Calculated results with some random noise added

{"formula": "monoclinic hafnium dioxide", "case": "H–F complex (Hᵢ–F_O)", "xc": "approximate HSE06 hybrid DFT", "E_bind (isolated defects minus complex) for F_O⁻¹ + Hᵢ⁻¹ -> (F_O-Hᵢ)⁻² [eV]": 0.72}
{"formula": "β-gallia", "sg": "C2/m", "case": "Zn–Zn complex (Zn_Ga–Zn_Ga)", "xc": "approximate HSE06 hybrid DFT", "E_bind (isolated defects minus complex) for Zn_Ga⁻¹ + Zn_Ga⁰ -> (Zn_Ga-Zn_Ga)⁻¹ [eV]": 0.7}